Estimated by a model fitted to DFT

ML-predicted HSE06 predicts that the nearest-neighbour configuration of an interstitial F atom and the N_C substitutional defect in 3C-SiC has a binding energy for E_F pinned at the conduction band's bottom of 0.84 eV.
estimated HSE06 predicts that the In-on-Hf substitution with a vacant Hf site as its nearest neighbour in baddeleyite-type HfO2 has a fixed-charge binding energy (q = -3) of 0.08 eV.